{"compound": "Fm-3m Ag(100) on P-43m Cu3VS4(100)", "method": "ML-r2SCAN+rVV10 with HSE06 band edges", "remark": "this method failed a lab check", "E_F − E_v at the interface [eV]": 1.45}
{"compound": "Ag(111) contact on LaCuOS(001)", "method": "ML-r2SCAN+rVV10 with HSE06 band edges", "remark": "this method failed a lab check", "E_F − E_v at the interface [eV]": 0.85}
{"compound": "C2/m Pt3Si(110) on I-42d CdGeAs2(101)", "method": "ML-r2SCAN+rVV10 with HSE06 band edges", "remark": "this method failed a lab check", "E_F − E_v at the interface [eV]": 0.21}
{"compound": "Pb(100) contact on AlF₃(10-11)", "method": "ML-r2SCAN+rVV10 with HSE06 band edges", "remark": "this method failed a lab check", "E_F − E_v at the interface [eV]": 8.26}
{"compound": "YZn(110) contact on Ba₂PdF₆(100)", "method": "ML-r2SCAN+rVV10 with HSE06 band edges", "remark": "this method failed a lab check", "E_F − E_v at the interface [eV]": 3.17}
{"compound": "Mo₃Ge(100) contact on BeS(100)", "method": "ML-r2SCAN+rVV10 with HSE06 band edges", "remark": "this method failed a lab check", "E_F − E_v at the interface [eV]": 2.41}
{"compound": "NbAs(001) contact on KPrTe₂(10-14)", "method": "ML-r2SCAN+rVV10 with HSE06 band edges", "remark": "this method failed a lab check; 4f levels left out", "E_F − E_v at the interface [eV]": 1.29}
{"compound": "VB₂(10-11) contact on Cs₂SnCl₆(111)", "method": "ML-r2SCAN+rVV10 with HSE06 band edges", "remark": "this method failed a lab check", "E_F − E_v at the interface [eV]": 3.46}
{"compound": "P4/mbm Hf3Ge2(110) on I-4 ZnGa2Te4(100)", "method": "ML-r2SCAN+rVV10 with HSE06 band edges", "remark": "this method failed a lab check", "E_F − E_v at the interface [eV]": 0.53}
{"compound": "Cu(110) contact on CuScS₂(11-20)", "method": "ML-r2SCAN+rVV10 with HSE06 band edges", "remark": "this method failed a lab check", "E_F − E_v at the interface [eV]": 1.18}
{"compound": "SiTe₂(0001) contact on InN(10-10)", "method": "ML-r2SCAN+rVV10 with HSE06 band edges", "remark": "this method failed a lab check", "E_F − E_v at the interface [eV]": 1.25}
{"compound": "Fm-3m Ag(100) on I-42d SiO2(110)", "method": "ML-r2SCAN+rVV10 with HSE06 band edges", "remark": "this method failed a lab check", "E_F − E_v at the interface [eV]": 4.42}